Estimates, from a fitted model

Columns: ML-estimated mean atomic volume [Å³]; ML-estimated bulk modulus [GPa]; ML-estimated heat of formation [eV atom⁻¹]; ML-estimated total thermal conductivity [W/(m K)]; ML-estimated Debye θ [K]
CaPdSiO4F = 11.87 106 -2.57 3.27 467
Rb3TaSe4 = 35.9 15.3 -1.29 0.76 127
Li0.96AlAg0.04Se2 = 22.9 43.8 -1.26 3.19 277
Ti2Pt2GaSb = 18.48 144 -0.89 7.0 316
SmH2IO2 = 15.64 41.6 -2.06 1.53 251
Rb3Nd3As4S16 (space group P21/c) = 26.5 24.0 -1.10 0.91 212
BaGa4TeSe6 = 27.3 36.3 -1.02 0.61 213
Si3Al2NiO = 14.69 121 -0.74 10.2 526
CaGa2Si2O8 = 13.21 86 -2.91 2.83 462
KCu4As3S12 = 22.0 28.3 -0.31 1.16 246
Ge7Co = 17.84 91 -0.03 16.5 333
Ru(SeO3)2 = 13.96 28.7 -0.94 3.16 266
Rb5AgSi2S7 = 28.8 20.0 -1.24 0.50 182
Li4Br2S = 19.44 27.7 -1.62 1.65 315
HgCNi5H2 = 9.71 150 -0.02 27.7 335
Na0.2K0.8S (space group P-62m) = 28.9 21.6 -1.11 1.02 251